Surrogate-model predictions

At the surrogate r²SCAN+rVV10 level, I4_1/amd tin(100) on top of P31c germanium nitride (10-10) (remark: this method failed a lab check: work of separation) shows a work of separation of 1.8 J/m².

At the surrogate r²SCAN+rVV10 level, P2_1/m Ir4Si5(10-1) on top of P2_1/m vanadium pentoxide (001) (remark: this method failed a lab check: work of separation) shows a work of separation of 1.9 J/m².

At the surrogate r²SCAN+rVV10 level, P63mc ZnS(10-10) [4H polytype] on Pmn21 Cu2MgSiS4(010) shows a work of separation of 0.6 J/m².

At the surrogate r²SCAN+rVV10 level, P6_3/mmc titanium(0001) on top of F-43m zinc selenide (111)A (remark: this method failed a lab check: work of separation) shows a work of separation of 2.4 J/m².

According to surrogate r²SCAN+rVV10, a lanthanum(111)/vanadium carbide (001) (rock salt structure) stack (remark: this method has passed no lab check, and failed one on pairs that react) has a work of separation of 2.5 J/m².

At the surrogate r²SCAN+rVV10 level, R-3m PtCoO2(0001) on I4/mmm NbGa3(001) shows a work of separation of 5.3 J/m².

According to surrogate r²SCAN+rVV10, a CuPd(110)/yttrium monosilicide (010) (CrB structure) stack (remark: this method has passed no lab check, and failed one on pairs that react) has a work of separation of 3.2 J/m².

According to surrogate r²SCAN+rVV10, Fm-3m sodium fluoride (100) on top of P4_32_12 zinc diphosphide (001) has a work of separation of 0.4 J/m².

At the surrogate r²SCAN+rVV10 level, Cmc2_1 Bi2GeO5(110) on top of Pnma bismuth sulfide (100) shows a work of separation of 0.5 J/m².

At the surrogate r²SCAN+rVV10 level, Pnma SrNbO3(010) on top of I4/mcm Ir3Si(001) shows a work of separation of 2.9 J/m².

At the surrogate r²SCAN+rVV10 level, P6/mmm hafnium diboride (10-11) on top of Pnma Ir2Si(001) shows a work of separation of 4 J/m².

At the surrogate r²SCAN+rVV10 level, R-3m Pt3Te4(0001) on top of Fd-3m zinc thioaluminate (111) (remark: this method failed a lab check: work of separation) shows a work of separation of 0.7 J/m².